Task: estimate the ML-r2SCAN with HSE06's shift result for amorphous La61Ta39 oxynitride with 49% N (remark: a learned potential made the glass; this method failed a lab check).
Answer: estimated Tauc gap 3.25 eV

Task: estimate the ML-r2SCAN result for the (113) surface of CaAu6Ge2 [P4/mmm].
Answer: surface energy 0.74 J/m2

Task: estimate the ML-r2SCAN+rVV10 result for amorphous Si63Ti25Mo12 oxide (remark: a learned potential made the glass).
Answer: Young's modulus 61 GPa

Task: estimate the ML-r2SCAN+rVV10 result for melt-quenched amorphous Mg0.68Ta0.32O1.48 (remark: a learned potential made the glass).
Answer: formation energy -3.01 eV/atom

Q: What does ML-PBEsol give for monoclinic InGaSe3 [Cc]?
A: The bulk modulus is 29.4 GPa.

Q: What does ML-r2SCAN+rVV10 with HSE06 band edges give for the NbN(100) [Fm-3m]/Na3P(0001) [P63/mmc] contact (remark: this method failed a lab check)?
A: The electron barrier is 0.00 eV.

Task: estimate the ML-HSE06 result for monoclinic C3H8ITaO2 [P21/c].
Answer: estimated band gap 3.65 eV

Q: What does ML-r2SCAN give for a triclinic K2Nb4O11(10-1) slab [P1]?
A: The ionization potential is 5.74 eV.

Task: estimate the ML-r2SCAN result for a neutral Sr vacancy in rhombohedral Sr2NiRh [R3m] (in the strontium-rich limit).
Answer: formation energy 2.27 eV

Task: estimate the ML-r2SCAN+rVV10 with HSE06 band edges result for a Pt(111) contact to monolayer PdSe2 (remark: this method failed a lab check).
Answer: electron barrier 1.05 eV

Task: estimate the ML-r2SCAN with hybrid band edges result for the monolayer MoSe2/Hf0.8Sm0.2O1.9 interface (remark: a learned potential made the glass; this method failed a lab check; 4f levels left out).
Answer: electron barrier 2.23 eV

Task: estimate the ML-r2SCAN+rVV10 result for Be4MnTe5 [I-4].
Answer: estimated band gap 1.83 eV

Q: What does ML-r2SCAN on a learned potential's paths give for Au vacancy (V_Au) diffusion in monoclinic La2AuC2 [C2/c] (path: the easiest)?
A: The migration barrier is 1.11 eV.

Q: What does ML-HSE06 give for orthorhombic KHg2AlTe4 [C2221]?
A: The estimated band gap is 1.41 eV.

Task: estimate the ML model of the study of adsorption in HSE06+D4 (starting from r2SCAN's structures) result for a trigonal Ba3Ga2Ge4(10-12) slab [P31m].
Answer: adsorption energy of F by HSE06+D4 -2.16 eV

Task: estimate the ML-r2SCAN+rVV10 result for TbZn(111) [Pm-3m] on MgTiO3(0001) [R-3] (remark: this method failed a lab check).
Answer: work of separation 2.35 J/m²